Estimates, from a fitted model

Columns: ML-estimated relative permittivity; ML-estimated forbidden gap [electron volts]; ML-estimated atomic volume Ω [Å³]
Ca2 Ge2 Mg1 O7 = 13, 5.5, 13.57
Cd1 O3 Zr1 = 20, 4.3, 12.91
B3 Ba4 O10 Tm1 = 12, 5.5, 14.95
Ag2 Bi12 C1 S21 = 63, 1.1, 24.4
Mg1 P2 Sn1 = 11, 1.9, 24.7
O10 Rb1 Sb3 Sr2 = 14, 3.7, 14.29
ScMn2TaO5.88N0.12 = 22, 2.9, 11.57
orthorhombic F5 Ga1 K2 (Pbam) = 6.1, 8.5, 15.71
Bi1 Li1 O6 Zr2 = 49, 3.4, 12.91
Sr0.94Mn0.8Te1.2O6 = 11, 2.2, 13.53
Be0.07Mg0.93O = 10, 7.7, 9.20
Cr4 Cs9 I21 = 6.7, 1.3, 44.5
S6 Sm1 Ta1 Ti1 = 45, 0.72, 20.9
Fe1 Mn4 N3 O1 = 21, 1.0, 10.82
Gd2 O5 Se2 Ti2 = 31, 1.2, 15.88
Pnma PtSeO4 = 7.8, 2.4, 13.26
Ge5 S12 Tl4 = 16, 2.4, 25.9
LiAlC = 14, 2.1, 10.13
Sr3Ni2Au4I3F19 = 6.8, 2.7, 16.55
Bi0.78La0.22VO4 = 30, 2.6, 13.95
Ag1 La1 O2 = 11, 3.6, 19.25
In1 O6 Si1 Ta1 = 21, 4.4, 11.95
DyGa0.99Co0.01O3 = 15, 4.8, 11.48
Hg0.2Zn0.8F2 = 8, 5.8, 12.07